ordered Mg0.375Zn0.375Cd0.25Sb0.5As1.5 (001) in #4 was studied in an ML model of the study of adsorption in HSE06+D4 (starting from r²SCAN+rVV10's structures), where its HSE06-D4 Ead of S equals -0.1 eV.